Machine-learning estimates, not calculations

{"compound": "PrHg(110)/YNbO₄(010) interface", "method": "ML-estimated r2SCAN+rVV10", "remark": "this method failed a lab check: work of separation", "W_sep [J m-2]": 1}
{"compound": "TmAu(110)/TiGe₂(010) interface", "method": "ML-estimated r2SCAN+rVV10", "W_sep [J m-2]": 2.2}
{"compound": "P4/nmm SrTiN2(001) on Fm-3m NaCl(100)", "method": "ML-estimated r2SCAN+rVV10", "W_sep [J m-2]": 0.9}
{"compound": "CrB₄(101)/tetragonal ZrO₂(001) interface", "method": "ML-estimated r2SCAN+rVV10", "remark": "this method failed a lab check: work of separation", "W_sep [J m-2]": 1.4}
{"compound": "Nb₄N₅(100)/CaAgAs(101̄0) interface", "method": "ML-estimated r2SCAN+rVV10", "remark": "this method failed a lab check: work of separation", "W_sep [J m-2]": 2.2}
{"compound": "NdCd(100)/CoSi₂(110) interface", "method": "ML-estimated r2SCAN+rVV10", "W_sep [J m-2]": 3.2}
{"compound": "WSi₂(101)/CaAg(010) interface", "method": "ML-estimated r2SCAN+rVV10", "W_sep [J m-2]": 2}
{"compound": "bcc W(110)/Ta₆S(101̄) interface", "method": "ML-estimated r2SCAN+rVV10", "W_sep [J m-2]": 4.8}
{"compound": "NdS(100)/Rb₂Se(111) interface", "method": "ML-estimated r2SCAN+rVV10", "remark": "this method failed a lab check: work of separation", "W_sep [J m-2]": 0.3}
{"compound": "SiO₂(001) (P4₁2₁2)/TaON(100) interface", "method": "ML-estimated r2SCAN+rVV10", "W_sep [J m-2]": 3}
{"compound": "LaBO₃(011)/MoSe₂(0001) interface", "method": "ML-estimated r2SCAN+rVV10", "W_sep [J m-2]": 0.4}
{"compound": "YGe(001)/PtSn(101̄0) interface", "method": "ML-estimated r2SCAN+rVV10", "W_sep [J m-2]": 2}
{"compound": "LaP(100)/hexagonal CdSe(101̄0) interface", "method": "ML-estimated r2SCAN+rVV10", "W_sep [J m-2]": 0.7}
{"compound": "Al(100)/YIr₂(100) interface", "method": "ML-estimated r2SCAN+rVV10", "W_sep [J m-2]": 4.1}
{"compound": "cubic ZnS(111)A/GaP(111)A interface", "method": "ML-estimated r2SCAN+rVV10", "W_sep [J m-2]": 1.1}
{"compound": "F-43m SiC(100) on Pm-3m Na3OCl(110)", "method": "ML-estimated r2SCAN+rVV10", "W_sep [J m-2]": 0.6}